Learned estimates of DFT results

We ran ML-r²SCAN+rVV10 with HSE06 band edges on Pnma Ni3B(010) on Pbcm TlF(100) (remark: this method failed a lab check) and found that its hole barrier is 2.78 eV.
We ran ML-r²SCAN+rVV10 with HSE06 band edges on SiC2N4(100) [Pn-3m] with a Nb21S8(110) [I4/m] overlayer (remark: this method failed a lab check) and found that its hole barrier is 2.93 eV.
We ran ML-r²SCAN+rVV10 with HSE06 band edges on HgCdTe2(112) [P-4m2] [zincblende (110)] with a Pt(111) [Fm-3m] overlayer (remark: this method failed a lab check) and found that its hole barrier is 0.76 eV.
We ran ML-r²SCAN+rVV10 with HSE06 band edges on Fddd TiGe2(010) on R-3 SbI3(0001) (remark: this method failed a lab check) and found that its hole barrier is 1.75 eV.